Rough figures, taken from calculations and perturbed at random.

The approximate r²SCAN number for the three-dimensional migration energy of V_Rh-mediated Mo_Rh diffusion in fcc Rh (Fm-3m, No. 225) is 1.81 eV.
[approximate HSE] The E_mig within the (0 0 1) plane for Pt_i migration in hexagonal La2O3 (P-3m1, No. 164, neutral charge state) is about 0.7 eV.
Evaluating the E_mig within the (0 0 1) plane for Ta migration by the interstitial mechanism in TiO2 (P42/mnm, rutile, charge +5) (remark: r2SCAN's barrier changed by -0.34 eV from the smaller supercell to the larger, so it may not be converged in the cell's size; In r2SCAN another form that isn't compact lies up to 0.2 eV below the one that the barrier counts from) with approximate r²SCAN gives 0.54 eV.
Q: What is the approximate HSE barrier to migration in the [0 1 0] direction for Sc migration by the vacancy mechanism in Al2O3 (C2/m, θ-phase, on Al's site, paired with a vacancy of Al, charge -3)? A: 2.33 eV.
Result for As_i migration in 3C-SiC (F-43m, No. 216, 1+ charge state, unpaired electrons: 2) (remark: If the spin changes on the way, to 0 unpaired electrons, the barrier in r2SCAN could be as low as 3.18 eV; If the spin changes on the way, to 0 unpaired electrons, the barrier in HSE06 could be as low as 3.10 eV), approximate r²SCAN level, three-dimensional migration energy: about 3.13 eV.
Entry for Al_i migration in tetragonal SrTiO3 (I4/mcm, No. 140, 3+ charge state): approximate HSE three-dimensional migration energy = about 0.26 eV.
The approximate r²SCAN value of the E_mig within the (0 0 1) plane for Ag_i migration in wurtzite GaN (P63mc, No. 186, 1+ charge state) is about 0.0 eV.
For B_i migration in bcc W (Im-3m, No. 229), we find the approximate r²SCAN three-dimensional migration energy to be 1.88 eV.
Q: What is the approximate HSE barrier to migration in the [1 0 1] direction for Mn_i migration in monoclinic ZrO2 (P21/c, No. 14, 2+ charge state, unpaired electrons: 3) (remark: If the spin changes on the way, to 5 unpaired electrons, the barrier in r2SCAN could be as low as 2.84 eV; If the spin changes on the way, to 5 unpaired electrons, the barrier in HSE06 could be as low as 2.46 eV)? A: about 3.25 eV.
The E_mig within the (0 0 1) plane for He_i migration in bulk 2H-MoS2 (P63/mmc, No. 194, neutral charge state), according to approximate r²SCAN, is about 1.27 eV.
Applied to Ti_i migration in monoclinic ZrO2 (P21/c, No. 14, 4+ charge state), approximate r²SCAN gives the barrier to migration in the [1 0 1] direction as about 2.3 eV.
Density functional theory with approximate r²SCAN puts the three-dimensional migration energy for S_i migration in anatase TiO2 (I41/amd, No. 141, 2+ charge state) at about 1.16 eV.
Checked the approximate HSE three-dimensional migration energy for N migration by the interstitial mechanism in GaAs (F-43m, zinc-blende, charge -1) and got about 2.18 eV.
